Estimated by a model fitted to DFT

Cmcm TiSi2(010) with a Pm-3m NbIr3(110) overlayer / ML-predicted r2SCAN+rVV10 / interfacial work of separation: 5.04 J/m²
F-43m BN(110) with a P4/nmm CuMnAs(001) overlayer / ML-predicted r2SCAN+rVV10 (remark: this method failed a lab check: work of separation) / interfacial work of separation: 1.51 J/m²
P6_3/mmc MoS2(0001) with a P6_3/mmc Cr2AlC(0001) overlayer / ML-predicted r2SCAN+rVV10 (remark: this method failed a lab check: work of separation) / interfacial work of separation: 1.88 J/m²
Fm-3m Ni(111) on Fm-3m KH(100) / ML-predicted r2SCAN+rVV10 (remark: this method failed a lab check: work of separation) / interfacial work of separation: 0.79 J/m²